Estimates, from a fitted model

compound | ML-estimated highest Raman-active frequency [cm-1]
Cs4Cd2SeI8Cl4: 256
AlMgRbF₆: 683
MgOF: 794
NiCO2: 1580
Sn3AsO4F3: 842
FeEuP₂: 381
Al2SnS4: 494
GaNi2SbO6: 729
Al₄As₂O₃: 712
CoFe₂Sc₂KSi₄: 430
KC2BrN2: 2151
SrSe₂O₃: 701
ZnRbCO₃F: 1469
scandium arsenate: 914
Y₂CaGe₂O₇F₂: 840
Cr₂SiH₄O₁₀: 2296
Al₀.₀₅In₀.₉₅N: 631
Pr₂B₁.₉₆Ga₀.₀₄MoO₉ (P1̄): 1347
C₀.₉₇₂Te₀.₀₂₈: 1670
SMg₂Ni: 363
RhNiBa₃O₆: 632
ClF5: 879
Ta₃S₄: 422
BiSbS₃: 320
As₀.₁CrP₀.₉S₄: 616
VZnKO₄: 915
BaNa₀.₇Rb₀.₃P: 229
PdCu₂Rb₂F₈: 564
Na₀.₉K₀.₁VSi₂O₆: 1061
Rb₂KSm₀.₀₁In₀.₉₉F₆: 504
CrCsP₂O₇: 1206
HgWS4: 480